formula  symmetry  case  theory  remark  result
Cs8Rb4I3Br9  P-1  -  ML-r2SCAN+rVV10  -  hole mass 7.5 mₑ
SrSiHf₂N₄ (011̄8) surface  R3̄m  -  ML-r2SCAN  -  E_surf 0.92 J/m2
Ru₅CuAl₆  P3̄m1  -  ML-HSE06  -  predicted bandgap energy 0.00 eV
HgZnTe₂  P4̄m2  -  ML-r2SCAN+rVV10  -  conduction-band effective mass 0.058 mₑ
FrLiCdPo₂  I4̄m2  -  ML-r2SCAN+rVV10  -  hole mass 0.71 mₑ
WIr₃ contact on AlGaN₂(0001)  -  -  ML-r2SCAN with HSE06 band edges  this method failed a lab check  n-type Schottky barrier height 2.41 eV
Ga₀.₆₂₅Al₀.₃₇₅N/Zn₀.₈₁₂₅Mg₀.₁₈₇₅O interface, (101̄0) orientation, at the in-plane lattice constant of ZnO  -  -  ML-HSE06 with spin–orbit coupling  this method failed a lab check  CBM of Mg₀.₁₈₇₅Zn₀.₈₁₂₅O relative to Al₀.₃₇₅Ga₀.₆₂₅N -0.45 eV
NaCeO(AsO₄)  C2/c  (010)-oriented surface  ML-r2SCAN  -  E_surf 0.61 J/m2
Cs₂SeO₃ (caesium selenite)  P3̄m1  -  ML-r2SCAN  -  hole mass 5.4 mₑ
YSi₂(101̄0) (P6/mmm) on an Al₅C₃N(0001) (P6₃/mmc) substrate  -  -  ML-r2SCAN+rVV10 with HSE06 band edges  this method failed a lab check  n-type Schottky barrier height 0.97 eV
Ga3BAs4  I-42m  (20-1) surface  ML-RPBE  -  RPBE adsorption energy of H 0.25 eV
Ca₂NiV₂O₈  C2/c  -  ML-HSE06  -  predicted bandgap energy 4.30 eV
GeS₂(001) (P2₁/c)/SrAu₂O₄(100) (I4₁/a) heterointerface, fit 2  -  -  ML-r2SCAN+rVV10 with HSE06 band edges  -  VBM of GeS₂ relative to SrAu₂O₄ 0.19 eV
Fm-3m ZrN(100) on P4/mmm TiAl(101)  -  -  ML-r2SCAN+rVV10  this method failed a lab check  work of separation (WoS) 2.25 J/m2
SrCuScSeS₂  Cmcm  temperature: 300  ML-r2SCAN+rVV10  -  average lattice thermal conductivity κL at room temperature without isotope scattering (Boltzmann transport equation, r2SCAN) 3.16 W m⁻¹ K⁻¹
crystalline VWN2 on amorphous HfO2  -  -  ML-r2SCAN  a learned potential made the glass  work of separation W_sep without relaxation 2.26 J/m2